Machine-learning estimates, not calculations

InGaZnO4 (space group P2/m), Mg on Ga's site next to interstitial F, an ordered alloy / estimated HSE06 (remark: shallow levels aren't counted) / 0/-1 ionization level above the VBM 0.86 eV
h-BN (space group P63/mmc), B substituting for N and an extra Cl atom between lattice sites on neighbouring sites / surrogate HSE06 (remark: shallow levels aren't counted) / position of the +1/0 level above the VBM 1.84 eV
4H-SiC (space group P63mc), Au on Si's site next to vanadium (V, which isn't a vacancy) on Si's site / surrogate hybrid DFT (HSE06) (remark: shallow levels aren't counted) / transition level above valence band (-1/-2) 1.95 eV
MgO (space group Fm-3m), Al replacing a Mg atom next to an As atom occupying an O site / estimated HSE06 (remark: shallow levels aren't counted) / position of the +4/+3 level above the VBM 0.67 eV
wurtzite AlN, C on Al's site next to Sb on Al's site / ML-HSE06 (remark: shallow levels aren't counted) / thermodynamic charge transition level (-1/-2) from the valence band 4.88 eV
beta-Ga2O3 (space group C2/m), C at an interstitial site next to a single In atom replacing Ga / ML-predicted HSE06 (remark: shallow levels aren't counted) / +1/0 level, VBM-referenced 3.25 eV
anatase TiO2, In substituting for Ti paired with La replacing a Ti atom / surrogate HSE06 (remark: shallow levels aren't counted) / transition level above valence band (-1/-2) 1.2 eV
zinc-blende ZnS, zirconium on the zinc site beside chlorine replacing a sulfur atom / surrogate HSE06 (remark: shallow levels aren't counted) / +3/+1 ionization level above the VBM 1.61 eV
polar orthorhombic HfO2, V_O-N_i pair / surrogate HSE06 (remark: shallow levels aren't counted) / +4/+3 ionization level above the VBM 1.32 eV
zinc-blende InP, substitutional Li on the In site adjacent to S on the P sublattice / surrogate HSE06 (remark: shallow levels aren't counted) / ε(0/-1) above the valence band maximum 0.09 eV
theta-Al2O3, one Ge atom in place of a host Al atom and the W_Al substitutional defect on neighbouring sites / ML-estimated HSE06 (remark: shallow levels aren't counted) / -1/-2 level relative to the VBM 6.24 eV
2H-MoS2, Li_Mo-Ti_Mo pair / surrogate HSE06 (remark: shallow levels aren't counted) / transition level above valence band (-1/-2) 0.69 eV